# ML estimates (not calculations)

When Si_Al in SrAl2Se4 in P21/c is calculated with ML-r²SCAN with HSE06 band edges (remark: further charges may be stable), the (0/+) level relative to the valence band maximum is 2.47 eV.
We ran ML-r²SCAN+rVV10 on Sb2TeSe2 in P21/c and found that its bulk modulus B_0 is 20.1 GPa.
When Mg_As in arsenious sulfide (As2S3) in C2/m (growth conditions giving the lowest defect formation energy) is calculated with ML-r²SCAN+rVV10 with HSE06 band edges (remark: further charges may be stable), the E_form (E_F at midgap) is 0.23 eV.
We ran ML-r²SCAN+U on La2MoF7 in C2 and found that its bulk modulus B_0 is 82 GPa.
When Sb2As2Se5S5 in P-3 is calculated with ML-r²SCAN+rVV10, the conduction-band effective mass is 0.47 m_e.
When CuGe2Sb3 in Cc is calculated with ML-r2SCAN meta-GGA, the estimated energy band gap is 0.00 eV.
When Ni_i in InGa3O6 in P-1 is calculated with an ML model of the study of a defect (r²SCAN, against HSE06's band edges) (remark: further charges may be stable), the defect formation energy for a midgap Fermi level, minimized over the allowed atomic chemical potentials is 0.88 eV.
When Sc8In10RuPt in Pm is calculated with ML-r2SCAN meta-GGA, the estimated energy band gap is 0.00 eV.
We ran ML-HSE06+SOC on a Ga0.125Al0.875As/In0.1875Al0.75Ga0.0625As0.9375Sb0.0625 heterostructure, pseudomorphic on GaAs(001) (remark: this method failed a lab check) and found that its band offset VBM(Al0.875Ga0.125As) − VBM(In0.1875Al0.75Ga0.0625As0.9375Sb0.0625) is -0.30 eV.
When Ti5MnGe2Ir4 in C2/m is calculated with ML-HSE06 hybrid DFT, the estimated energy band gap is 0.00 eV.
When non-crystalline Mg0.73Si0.27O1.18N0.06 is calculated with an ML model of a learned potential, the ρ is 2.84 g/cm^3.
When a ferroelectric orthorhombic HfO2(100)/RbHoSe2(0001) heterostructure, lattice match 2 is calculated with ML-r²SCAN+rVV10 with HSE06 band edges (remark: 4f levels left out), the band offset VBM(HfO2) − VBM(RbHoSe2) is -5.35 eV.